Estimates, from a fitted model

# ML-estimated high-frequency dielectric constant; ML-estimated bulk modulus [GPa]; ML-estimated band gap [eV]
Bi₂F₈Mn, 3.01 56 3.84
Cs2SrTlBr2Cl5, 3.04 15.2 2.99
Nd2MgO4, 4.22 138 4.97
AlO4V, 3.77 120 3.34
BeFe₃In₆S₁₃, 6.5 60 1.49
Zn₀.₁Cd₀.₉As₂, 11.1 46.2 0.98
Br₂₃Se₂V₃, 5.3 9.8 1.65
AgAs3Zn4, 14.7 66 0.89